Approximate values from a learned model for possibly hypothetical materials (not simulated directly):

ML-DFT-r2SCAN gives C2H11P9O8 (Cc) a r²SCAN bandgap excluding SOC of 4.31 eV.
ML-r2SCAN+U gives ZnNiF$_5$ (C2/c, monoclinic) a ZPVE of 53.8 meV atom⁻¹.
ML-r2SCAN + spin-orbit coupling predicts that Rb2NaNbTe4 (P-1) has a spin-splitting coefficient α$_{VB}$ of 0.0000 eV Å.
ML-DFT-PBEsol predicts that La$_3$ScGaCo$_2$ (P$\bar{3}$, trigonal) has a modulus of elasticity of 48.7 GPa.
ML-DFT-r2SCAN predicts that Tl$_2$PbNpCl$_8$ (P2/m, monoclinic) has a r²SCAN bandgap excluding SOC of 1.34 eV.
ML-DFT-r2SCAN predicts that AsOF3 (P212121) has an ω$_{LO}$,max at Γ of 963 cm-1.
ML-r2SCAN+rVV10 gives Ni$_3$P(101) with a NbGe$_2$(10$\bar{1}$0) overlayer a contact potential difference Φ(NbGe$_2$) − Φ(Ni$_3$P) of -0.98 eV.
ML-DFT-r2SCAN gives Er$_6$MnSb$_2$ (P$\bar{6}$2m, hexagonal) a visible light transmittance of a 10 nm film of 36.2 %.
ML-r2SCAN+U shifted to the HSE06 gap predicts that NaMnF4 (P21/c) has an index of refraction for c-polarized light (589 nm) of 1.54.
ML-r2SCAN + spin-orbit coupling predicts that Tl2BSe2N2O14 (P2/c) has a spin-splitting parameter α of the conduction band of 0.0000 eV Å.
ML-r2SCAN+U predicts that GdCrNbO$_6$ (Cmm2, orthorhombic) has an estimated E$_{gap}$ with SO coupling of 0.59 eV.
ML-r2SCAN+rVV10 predicts that Rb3MoO(SH)S3 (Pmn21) has a phonon free energy F$_{ph}$(600 K) of -143 meV atom⁻¹.
ML-DFT-r2SCAN predicts that Mg3WN4 (Pmn21) has a maximum longitudinal piezoelectric coefficient d$_{33}$* of 14.3 pC/N.
ML-DFT-r2SCAN predicts that Ti2PtZn3 (Fddd) has a reflectance at 550 nm of 55.6 %.
ML-r2SCAN+rVV10 predicts that C$_{24}$H$_{28}$B$_2$N$_4$Ni (P$\bar{1}$, triclinic) has an energy separation between the two highest valence bands of 0.153 eV.
ML-r2SCAN+rVV10 gives MgSe$_2$ (I4/mmm, tetragonal) a c-axis electron effective mass of 0.61 m0.